Machine-learning estimates, not calculations

We ran ML-predicted r2SCAN+rVV10 on HfTe3(001) (P2_1/m) on top of K(100) (Im-3m) and found that its W_sep is 1 J m-2.